According to ML-r2SCAN+rVV10, monoclinic Ir4Si5(100) on a cubic InAs(110) substrate has an interface dipole Δ of 0.19 eV.